Values estimated by a neural network for real and hypothetical materials

crystal & symmetry & system & method & remark & result \\
\hline
CdTe(001) contacted by ScGa & - & - & ML-r2SCAN with HSE06 band edges & this method failed a lab check & Schottky barrier Φp 1.02 eV \\
HfGd4Ge2 & P42/mnm, tetragonal & - & ML-PBEsol & - & D(EF) 0.76 per eV per atom \\
PdMgZn2 & P4/mmm, tetragonal & - & ML-r2SCAN & - & spectral width of the indefinite-permittivity range 0.000 eV \\
Nb2VGePdO9 & I41md, tetragonal & - & ML-r2SCAN+U & - & spontaneous magnetization 0.024 T \\
C8H16N2O8S2 & P-1, triclinic & - & ML-r2SCAN+rVV10 & - & width of the widest forbidden frequency range between phonon bands 1280 cm⁻¹ \\
CuZrF6 & Fddd, orthorhombic & evaluated at temperature T = 300 K & ML-r2SCAN & - & κ_lat 2.19 W/mK \\
K21Rb2NiP11 & Cmcm, orthorhombic & - & ML-r2SCAN+rVV10 & - & density-of-states mass of conduction electrons 2.09 m0 \\
YNaTe2 & Pnma, orthorhombic & - & ML-r2SCAN, of the electrons alone, at long wavelengths & - & birefringence 0.190 \\
LiNbO3 & C2/m, monoclinic & - & ML-r2SCAN with spin–orbit coupling & - & linear spin-splitting coefficient of the conduction band 0.0000 eV Å \\
SrAuGe & Pnma, orthorhombic & - & ML-r2SCAN & - & E_coh (SOC) 3.79 eV per atom \\
CaSe2Sb & P4/mmm, tetragonal & - & ML-r2SCAN+rVV10 & - & Im ε_inter at ħω = 5 eV 5.97 \\
La6Sc8As9Ir15 & P4122 & - & ML-r2SCAN & - & vl 4.59 km s⁻¹ \\